These calculated values have been blurred a little, so none is exact.

The approximate r2SCAN value of the ΔE relative to the closest pair (lowest found, q = 0, d = 4.81 Å) for a complex of substitutional Y on the Hf site and substitutional F on the O site in ordered Hf0.5Zr0.5O2 (Pc, chemically ordered alloy) is 0.07 eV.
Approximate r2SCAN+rVV10 with HSE06 band edges predicts the Schottky barrier to the conduction band for Pm-3m HoTl(100) on P42/mbc PdSe(001) (remark: this method failed a lab check: a barrier's change between two metals on one substrate; 4f levels left out) to be 0.69 eV.
The binding energy of the solute-vacancy pair (positive when bound) obtained with approximate r2SCAN for Al-vacancy-assisted migration of Al-site Au in Al (Fm-3m, fcc) is about 0.23 eV.
Going by approximate HSE06, the migration energy barrier Em parallel to the (0 0 1) plane for diffusion of interstitial Be in SiC (P6_3mc, 4H, charge state +2) should be 1.78 eV.
When a complex of a vacant O site and substitutional W on the Hf site in monoclinic HfO2 (P2_1/c) is treated with approximate r2SCAN, the ΔE relative to the closest pair (lowest found, q = +4, d = 4.87 Å) is about -0.3 eV.
Estimated segregation energy from bulk Ge for the Ge/Si(110) heterojunction with Cl incorporated interstitially at the interface (1.59×10¹⁴ atoms/cm²) (remark: another sort of site lies lower) (approximate r2SCAN): 0.05 eV.
Modelling Rh-vacancy-assisted migration of Rh-site In in Rh (Fm-3m, fcc) with approximate r2SCAN, one finds that the Ea for diffusion is about 2.92 eV.
We report the approximate r2SCAN segregation energy from bulk Si for interstitial F at the GaP/Si(001) interface (0.84×10¹⁴ atoms/cm²) as -0.43 eV.
The value we adopt for the approximate HSE06 3D migration barrier of P-vacancy-assisted migration of P-site Se in indium phosphide (InP) (F-43m, zinc-blende, charge state 0) is 2.56 eV.
For B in place of Ge or Si at the interface of Si0.5Ge0.5 on Si(001) (1.69×10¹⁴ per cm²) (remark: the alloy is an ordered stand-in), the impurity segregation energy (interface minus bulk Si0.5Ge0.5) at the approximate HSE06 level of theory is 0.12 eV.
